Estimates, from a fitted model

# ML-estimated elastic constant C44 [GPa]; ML-estimated bulk modulus [GPa]; ML-estimated shear modulus [GPa]
LaIn2, 38.4 56 33.2
Y0.9Sm0.1, 24.5 41 23.0
Cr2K3LiO8, 13.3 29 14.1
copper(II) gallate (CuGa2O4), 83 180 70
CrGa12, 34.3 68 31.0
HfS12 [Fm-3m], 5.7 12 8.2
Hg0.5In0.5Te0.99, 15.3 28 14.4
AlGeNi, 63 130 58
LuMnSe3, 22.9 53 24.8
Co2Ni, 92 190 83
VMoRu [Im-3m], 98 250 97
CsZnCl3 [P6_3/mmc], 4.90 14 6.7
Rb0.92K0.08I, 3.12 11 5.2
Sr4ZnCl10, 11.6 34 14.0
Pr2Si2S7, 27.1 48 23.6
W23N6, 111 360 136
Mn0.98Zr0.02, 100 130 75
zirconium monogermanide (ZrGe), 62 130 75
GdNi2.9Fe0.1, 48.3 120 51
Fe0.7Pt0.3, 85 150 55
antimony(V) fluoride (SbF5), 10.1 14 14.5
Li0.95K0.05I, 12.5 19 11.3
Na2ReO3, 58 100 59
NaKF3, 8.2 30 11.1